Estimates for ideal, clean interfaces

{"formula": "film of IrSi(101) on Cs2GeF6(111)", "xc": "ML-estimated r2SCAN+rVV10", "remark": "this method failed a lab check: work of separation", "W_sep [J/m²]": 0.3}
{"formula": "Pm-3m MgAu(110) on I-42d ZnGeAs2(110)", "xc": "ML-estimated r2SCAN+rVV10", "remark": "this method failed a lab check: work of separation", "W_sep [J/m²]": 1.3}
{"formula": "I-42m Ag2ZnSnS4(001) on P21/c Bi2O3(10-1)", "xc": "ML-estimated r2SCAN+rVV10", "W_sep [J/m²]": 0.6}
{"formula": "film of δ-NbN(100) on ZrRh3(100)", "xc": "ML-estimated r2SCAN+rVV10", "W_sep [J/m²]": 3.4}
{"formula": "Im-3m Ta(100) on P42/mnm GeO2(110)", "xc": "ML-estimated r2SCAN+rVV10", "remark": "this method failed a lab check: work of separation", "W_sep [J/m²]": 2.5}
{"formula": "film of PdCu3(100) on As2Te3(201)", "xc": "ML-estimated r2SCAN+rVV10", "remark": "this method failed a lab check: work of separation", "W_sep [J/m²]": 1.5}
{"formula": "CoAl(110)/Pd2Si(11−21)", "xc": "ML-estimated r2SCAN+rVV10", "remark": "this method has passed no lab check, and failed one on pairs that react", "W_sep [J/m²]": 3.2}
{"formula": "Pnma NiSi(001) on Cmcm CrB(021)", "xc": "ML-estimated r2SCAN+rVV10", "W_sep [J/m²]": 4.4}
{"formula": "film of Ta2C(0001) on HfB2(10-11)", "xc": "ML-estimated r2SCAN+rVV10", "W_sep [J/m²]": 4.8}
{"formula": "film of Zr2Se(110) on cubic La(111)", "xc": "ML-estimated r2SCAN+rVV10", "W_sep [J/m²]": 2.2}
{"formula": "film of NbP(103) on LaMg(110)", "xc": "ML-estimated r2SCAN+rVV10", "W_sep [J/m²]": 2.6}
{"formula": "I4/mmm In(110) on Pnma NiSi(001)", "xc": "ML-estimated r2SCAN+rVV10", "W_sep [J/m²]": 1.9}
{"formula": "film of Ag2F(01-11) on Rb2Te(110)", "xc": "ML-estimated r2SCAN+rVV10", "remark": "this method failed a lab check: work of separation", "W_sep [J/m²]": 0.9}
{"formula": "film of InP(100) on CsCl(110)", "xc": "ML-estimated r2SCAN+rVV10", "W_sep [J/m²]": 0.5}
{"formula": "film of YbHg(111) on LuMg(100)", "xc": "ML-estimated r2SCAN+rVV10", "W_sep [J/m²]": 2.3}
{"formula": "film of TiB2(10-12) on Pt2Si(100)", "xc": "ML-estimated r2SCAN+rVV10", "W_sep [J/m²]": 3.6}
{"formula": "film of WSi2(110) on TiAl3(001)", "xc": "ML-estimated r2SCAN+rVV10", "W_sep [J/m²]": 4.1}
{"formula": "Pm-3m NdCd(110) on Cmcm VB(010)", "xc": "ML-estimated r2SCAN+rVV10", "W_sep [J/m²]": 3.2}
{"formula": "film of GeSb2Te4(0001) on AgGaTe2(110)", "xc": "ML-estimated r2SCAN+rVV10", "W_sep [J/m²]": 0.2}
{"formula": "film of Pd4S(001) on Pt2Si(100)", "xc": "ML-estimated r2SCAN+rVV10", "W_sep [J/m²]": 3.4}
{"formula": "film of CuInS2(110) on Bi2SiO5(110)", "xc": "ML-estimated r2SCAN+rVV10", "W_sep [J/m²]": 1}
{"formula": "film of Pb(110) on rhombohedral InSe(0001)", "xc": "ML-estimated r2SCAN+rVV10", "remark": "this method failed a lab check: work of separation", "W_sep [J/m²]": 0.3}
{"formula": "Ga(010)/Ni2Si(100)", "xc": "ML-estimated r2SCAN+rVV10", "remark": "this method has passed no lab check, and failed one on pairs that react", "W_sep [J/m²]": 2.7}
{"formula": "AgMg(110)/ZnAl2O4(001)", "xc": "ML-estimated r2SCAN+rVV10", "remark": "this method failed a lab check: a work of adhesion's change between two substrates", "W_sep [J/m²]": 1.3}
{"formula": "film of BaAg5(0001) on TiRe(111)", "xc": "ML-estimated r2SCAN+rVV10", "W_sep [J/m²]": 2.7}
{"formula": "P21/m HfTe3(001) on P63/mcm Mn5Ge3(10-10)", "xc": "ML-estimated r2SCAN+rVV10", "W_sep [J/m²]": 1}
{"formula": "Cmc21 Bi2GeO5(100) on F-43m BN(110)", "xc": "ML-estimated r2SCAN+rVV10", "W_sep [J/m²]": 1.8}
{"formula": "Pm-3m ThTe(110) on Pmmn Cu3Sn(100)", "xc": "ML-estimated r2SCAN+rVV10", "W_sep [J/m²]": 1.7}
{"formula": "Pnma Ni2Si(101) on P-3m1 SrMg2Sb2(10-11)", "xc": "ML-estimated r2SCAN+rVV10", "remark": "this method failed a lab check: work of separation", "W_sep [J/m²]": 1.5}
{"formula": "Cmcm Pd3Te2(010) on R-3m KLuS2(10-11)", "xc": "ML-estimated r2SCAN+rVV10", "remark": "this method failed a lab check: work of separation", "W_sep [J/m²]": 0.8}
{"formula": "film of Pt2Si(112) on BiOCl(001)", "xc": "ML-estimated r2SCAN+rVV10", "remark": "this method failed a lab check: work of separation", "W_sep [J/m²]": 0.4}
{"formula": "film of bcc W(111) on fcc Co(100)", "xc": "ML-estimated r2SCAN+rVV10", "W_sep [J/m²]": 5}